These notes report only estimates from a machine-learned model of what the named methods would give, not calculations or measurements. Some random noise has been added.

Estimated defect-pair binding energy for the Ru-on-Si substitution and the Sc-on-Si substitution in adjacent positions in the SiGe, ordered as zinc blende (the real alloy is random) lattice (remark: all defects neutral) (ML-estimated HSE06): about 0.4 eV.
The ML-estimated HSE06 data give the defect binding energy (pair and separate parts all uncharged, positive means bound) for As on the Cu sublattice in the first coordination shell of a single Pd interstitial in Cu2O as 2.2 eV.
For the separation energy per unit area (after relaxation, impurity kept on the side that minimizes the energy) of a layer of Ag(111) on a substrate of Ta-ended tungsten carbide-type TaN(10-11) with 5.3e14 O atoms per square centimetre sandwiched between them (remark: this method has passed no lab check, and failed one on pairs that react), ML-estimated r2SCAN+rVV10 yields 1.4 J/m2.
With the ML-estimated r2SCAN+rVV10 functional, the interfacial work of separation for an interface holding N impurities at 4.1e14 cm⁻² between Ti(0001) and orthorhombic perovskite-type LaScO3(010) (remark: this method failed a lab check: a work of adhesion's change between two substrates) works out to 2.6 J/m2.
If you need the segregation energy per atom (most stable interface position minus a position inside the semiconductor) for an interface between Zr5Ge3 and Si(110) containing As on a host lattice site (remark: an idealized interface), ML-estimated r2SCAN gives about -1.3 eV.
Next is a substitutional C atom where CuAl meets Si(111) (remark: an idealized interface), where ML-estimated r2SCAN puts the dopant segregation energy (positive if the dopant prefers the semiconductor interior to every interface site) at 0.3 eV.
If ML-estimated r2SCAN+rVV10 is used for an overlayer of Ir(001) on rock salt-type TiN(001) with B at 8.7 atoms per nm² at the buried interface (remark: this method has passed no lab check, and failed one on pairs that react), the resulting interfacial work of separation is about 3.09 J/m².
